Machine-learning estimates, not calculations

Within surrogate r2SCAN, Ni migration by the interstitial mechanism in ZnO (space group P63mc) (wurtzite, charge +1) is found to have a migration barrier of 0.45 eV.
Within estimated HSE06, interstitial boron diffusion in GeO₂ (space group P4₂/mnm) (rutile, charge state +3) is found to have a migration barrier of 0.97 eV.
Interstitial iron diffusion in GaAs (space group F4̄3m) (zinc-blende, charge state +3) was studied in estimated r2SCAN, where its migration barrier equals 0.82 eV.
Within estimated r2SCAN, Ni migration by the interstitial mechanism in SiC (space group F-43m) (3C, charge +1) is found to have a migration barrier of 1.82 eV.
Within estimated HSE06, interstitial hafnium diffusion in BeO (space group P6₃mc) (wurtzite, charge state +1) is found to have a migration barrier of 1.64 eV.
Interstitial zirconium diffusion in Al₂O₃ (space group R3̄c) (corundum, charge state 0) was studied in ML-predicted HSE06, where its migration barrier equals 2.3 eV.
Within surrogate r2SCAN, vanadium migration by the interstitial mechanism in ZnS (space group F-43m) (zinc-blende, charge +1) is found to have a migration barrier of 0.99 eV.
Within surrogate HSE06, interstitial bromine diffusion in YF₃ (space group Pnma) (orthorhombic, charge state +1) is found to have a migration barrier of 0.94 eV.
Interstitial iodine diffusion in ZrSiO₄ (space group I4₁/amd) (zircon-type, charge state -1) was studied in ML-predicted r2SCAN, where its migration barrier equals 0.23 eV.
Within ML-r2SCAN, V_O-mediated As_O diffusion in ZrO₂ (space group P4₂/nmc) (tetragonal, charge state +1) is found to have a migration barrier of 2.08 eV.
Within ML-estimated HSE06, interstitial phosphorus diffusion in HfO₂ (space group P2₁/c) (monoclinic, charge state +3) is found to have a migration barrier of 2.61 eV.
Within ML-r2SCAN, Zr migration by the vacancy mechanism in CoSi2 (space group Fm-3m) (fluorite-type, on Si's site, paired with a vacancy of Si) is found to have a migration barrier of 2.11 eV.
Interstitial hafnium diffusion in Ga₂O₃ (space group C2/m) (β-phase, charge state +2) was studied in estimated r2SCAN, where its migration barrier equals 1.78 eV.
Within surrogate r2SCAN, V_Mo-mediated O_Mo diffusion in Mo (space group Im3̄m) (bcc) is found to have a migration barrier of 1.27 eV.
V_Se-mediated S_Se diffusion in ZnSe (space group F4̄3m) (zinc-blende, charge state +2) was studied in ML-estimated r2SCAN, where its migration barrier equals 1.54 eV.
Within estimated r2SCAN, interstitial oxygen diffusion in TiSi₂ (space group Fddd) (C54) is found to have a migration barrier of 0.97 eV.
V_Ga-mediated Ti_Ga diffusion in GaSb (space group F4̄3m) (zinc-blende, charge state -4) was studied in ML-r2SCAN, where its migration barrier equals 2.11 eV.
Within surrogate r2SCAN, Cu migration by the interstitial mechanism in AlAs (space group F-43m) (zinc-blende, charge 0) is found to have a migration barrier of 0.41 eV.
Interstitial calcium diffusion in Cu₂O (space group Pn3̄m) (cuprite, charge state +2) was studied in ML-estimated r2SCAN, where its migration barrier equals 0.35 eV.
La migration by the interstitial mechanism in BN (space group P63/mmc) (hexagonal, charge +3) was studied in surrogate r2SCAN, where its migration barrier equals 0.82 eV.
Interstitial scandium diffusion in SiO₂ (space group P3₂21) (α-quartz, charge state +1) was studied in ML-estimated r2SCAN, where its migration barrier equals 0.41 eV.
Within ML-predicted r2SCAN, interstitial fluorine diffusion in TiO₂ (space group P4₂/mnm) (rutile, charge state -1) is found to have a migration barrier of 0.36 eV.
Interstitial arsenic diffusion in CaF₂ (space group Fm3̄m) (fluorite-type, charge state -1) was studied in surrogate r2SCAN, where its migration barrier equals 0.65 eV.
V_La-mediated Ag_La diffusion in La₂O₃ (space group P3̄m1) (hexagonal, charge state -4) was studied in estimated HSE06, where its migration barrier equals 1.61 eV.
Mg migration by the vacancy mechanism in Ge (space group Fd-3m) (diamond-cubic, on Ge's site, paired with a vacancy of Ge, charge +2) was studied in ML-predicted r2SCAN, where its migration barrier equals 1.11 eV.
Interstitial antimony diffusion in Si (space group Fd3̄m) (diamond-cubic, charge state -1) was studied in ML-estimated r2SCAN, where its migration barrier equals 0.86 eV.
Within surrogate r2SCAN, V_O-mediated Br_O diffusion in SnO₂ (space group P4₂/mnm) (rutile, charge state +3) is found to have a migration barrier of 2.28 eV.
Interstitial silver diffusion in MgO (space group Fm3̄m) (rock-salt, charge state +2) was studied in ML-predicted HSE06, where its migration barrier equals 0.93 eV.
Within ML-estimated r2SCAN, V_Si-mediated Sn_Si diffusion in NiSi₂ (space group Fm3̄m) (fluorite-type) is found to have a migration barrier of 1.84 eV.
V_O-mediated Br_O diffusion in HfSiO₄ (space group I4₁/amd) (zircon-type, charge state +1) was studied in estimated HSE06, where its migration barrier equals 4.22 eV.
Within ML-estimated r2SCAN, V_Ti-mediated S_Ti diffusion in TiN (space group Fm3̄m) (rock-salt) is found to have a migration barrier of 3.68 eV.
Interstitial sulfur diffusion in C (space group Fd3̄m) (diamond-cubic, charge state +1) was studied in ML-predicted HSE06, where its migration barrier equals 3.4 eV.